Machine-learned estimates follow: all values approximate what the named method would give, and none is a calculation or measurement. Some random noise has been added.

The ML-predicted DFT (r2SCAN) functional places the segregation energy (negative when the best interface site is more stable than a site inside the semiconductor) for interstitial Ni at the interface of SiGe(100) with an overlayer of HfGe (remark: an idealized interface) at -1.65 eV.
As for SnO(001) covered first with Si at 0.56 monolayer coverage and then with Cu(001) (remark: not checked against measurements), the relaxed separation work (lower of the values for leaving the impurity on the film or on the substrate) with ML-predicted DFT (r2SCAN) comes out at about 0.50 J m⁻².
For F on Te's site next to Pt on Zn's site in ZnTe (F-43m), ML-predicted hybrid DFT (HSE06) gives the binding energy for neutral defects (positive means attraction) as 0.5 eV.
The ML-predicted hybrid DFT (HSE06) result for the interstitial binding energy (relative to the existing neutral cluster and a distant neutral interstitial, positive if bound) of a single Zr interstitial added to the dopant-decorated vacancy N4V in diamond cubic Si (Fd-3m) is about 1.24 eV.
Within ML-predicted DFT (r2SCAN), the bulk-to-interface segregation energy for one Ta atom in an interstitial position at an interface site in the a-Al2O3/Si3Ge(001) stack (remark: an idealized interface; a learned potential made the glass) comes to -1.6 eV.
Applied to an interface holding an amount of N equivalent to 0.90 ML between In(101) and Mo2C(111) (remark: not checked against measurements), ML-predicted DFT (r2SCAN) gives the work of separation after relaxation as 1.1 J m⁻².
Estimated relaxed separation energy per unit area for a layer of Pt(001) on a substrate of MgO(110) with a sheet density of 6.0e14 O atoms per cm² sandwiched between them (remark: this method failed a lab check: a work of adhesion's change between two substrates) (ML-predicted r2SCAN+rVV10): about 2.0 J m⁻².
We report the ML-predicted DFT (r2SCAN) interfacial work of separation (both surfaces relaxed, impurity retained by the one that binds it more strongly) for bixbyite-structured In2O3(110) covered first with Ti at a dose of 2.8e14 cm^-2 and then with RuAl(110) (remark: not checked against measurements) as about 2.3 J m⁻².
In the ML-predicted DFT (r2SCAN) description of an interstitial H atom at the boundary between Si(100) and a film of a-Ho2Si2O7 (remark: an idealized interface; a learned potential made the glass), the best-site segregation energy (interface minus semiconductor interior) is about -2.0 eV.
The value we adopt for the ML-predicted hybrid DFT (HSE06) binding energy Eb (energy cost of separating the pair) for neutral defects of Li on Si's site next to interstitial Ru in zinc-blende SiGe (F-43m, an ordered alloy) is about 2.89 eV.
For the Ti_i-Ta_i associate in α-SnO, the complex binding energy (isolated defects minus complex) for neutral pair from neutral constituents expected from ML-predicted hybrid DFT (HSE06) is -0.7 eV.
